Machine-learning estimates, not calculations

Ni(001)/ZrSi2(001) by ML-predicted r2SCAN+rVV10 (remark: this method has passed no lab check, and failed one on pairs that react) => work of separation 4.41 J/m²
film of Ra(110) on Th(111) by ML-predicted r2SCAN+rVV10 => work of separation 1 J/m²
Rh(001)/Ti-terminated Ti2AlC(0001) by ML-predicted r2SCAN+rVV10 (remark: this method has passed no lab check, and failed one on pairs that react) => work of separation 6.51 J/m²
film of Cu3Au(110) on TmOI(001) by ML-predicted r2SCAN+rVV10 (remark: this method failed a lab check: work of separation) => work of separation 0.67 J/m²
CuPd(110)/ε-TaN-structured TaN(11−20) by ML-predicted r2SCAN+rVV10 (remark: this method has passed no lab check, and failed one on pairs that react) => work of separation 2.2 J/m²
film of ZrSi(111) on RuAl(100) by ML-predicted r2SCAN+rVV10 => work of separation 4.79 J/m²
film of NiAl(111) on cubic ZrO2(111) by ML-predicted r2SCAN+rVV10 (remark: this method failed a lab check: work of separation) => work of separation 1.44 J/m²
Fm-3m Pd(110) on I4/mmm TiH2(101) by ML-predicted r2SCAN+rVV10 => work of separation 3.49 J/m²
film of TiC(100) on Co2AlSi2(11-20) by ML-predicted r2SCAN+rVV10 => work of separation 2.4 J/m²
film of TaIr3(100) on A15 W(100) by ML-predicted r2SCAN+rVV10 => work of separation 6.06 J/m²
film of PtCoO2(01-12) on CoSn(10-10) by ML-predicted r2SCAN+rVV10 => work of separation 2.2 J/m²
film of TaNi3(010) on CdZnTe2(112) [zincblende (110)] by ML-predicted r2SCAN+rVV10 (remark: this method failed a lab check: work of separation) => work of separation 2.3 J/m²
film of cubic La(111) on KErTe2(10-14) by ML-predicted r2SCAN+rVV10 (remark: this method failed a lab check: work of separation) => work of separation 1.24 J/m²
film of monoclinic HfO2(11-1) on InI(010) by ML-predicted r2SCAN+rVV10 => work of separation 0.54 J/m²
film of TiRu(100) on Ag3AsS3(11-20) by ML-predicted r2SCAN+rVV10 (remark: this method failed a lab check: work of separation) => work of separation 3.01 J/m²
film of TbAs(100) on Cu3Al(001) by ML-predicted r2SCAN+rVV10 => work of separation 1.72 J/m²
film of CoSn2(101) on Ti2AlN(0001) by ML-predicted r2SCAN+rVV10 => work of separation 3.66 J/m²
film of Nb3B2(111) on CaO(100) by ML-predicted r2SCAN+rVV10 (remark: this method failed a lab check: work of separation) => work of separation 1.19 J/m²
film of Ag3Sn(100) on Co2AlSi2(0001) by ML-predicted r2SCAN+rVV10 => work of separation 1.65 J/m²
film of ZrSiS(001) on ScAl3(100) by ML-predicted r2SCAN+rVV10 => work of separation 1.29 J/m²
Pm-3m Po(100) on Pm-3m Ti3AlC(100) by ML-predicted r2SCAN+rVV10 => work of separation 1.96 J/m²
film of Ti(0001) on TbHg(110) by ML-predicted r2SCAN+rVV10 => work of separation 3.09 J/m²
film of LuS(100) on Cu3TaS4(100) by ML-predicted r2SCAN+rVV10 (remark: this method failed a lab check: work of separation) => work of separation 1.48 J/m²
film of CaNb2O4(100) on ZnSnAs2(100) by ML-predicted r2SCAN+rVV10 => work of separation 1.45 J/m²
film of CdAs2(100) on CdTe(111)A by ML-predicted r2SCAN+rVV10 => work of separation 0.76 J/m²
film of TmAu(110) on HoHg(100) by ML-predicted r2SCAN+rVV10 => work of separation 2.32 J/m²
film of CrB(111) on monoclinic BiVO4(11-1) by ML-predicted r2SCAN+rVV10 (remark: this method failed a lab check: work of separation) => work of separation 0.97 J/m²
film of HfSi2(010) on ScSe(100) by ML-predicted r2SCAN+rVV10 => work of separation 1.85 J/m²
I4/mmm Mn2Au(001) on P-3m1 MgBr2(0001) by ML-predicted r2SCAN+rVV10 (remark: this method failed a lab check: work of separation) => work of separation 0.3 J/m²
film of NbAu2(10-10) on Ti2GaC(0001) by ML-predicted r2SCAN+rVV10 => work of separation 4.44 J/m²
film of NiAs(10-10) on BeSiN2(010) by ML-predicted r2SCAN+rVV10 (remark: this method failed a lab check: work of separation) => work of separation 1.26 J/m²
Fm-3m LaSb(100) on Cmc21 K2S3(010) by ML-predicted r2SCAN+rVV10 (remark: this method failed a lab check: work of separation) => work of separation 0.51 J/m²